ML-r2SCAN meta-GGA predicts that AcAsP (Pnma) has a plasma frequency ωp of 0.82 eV.

ML-HSE06 hybrid DFT predicts that MgH6C16SeS9 (P2) has a predicted band gap Eg of 1.80 eV.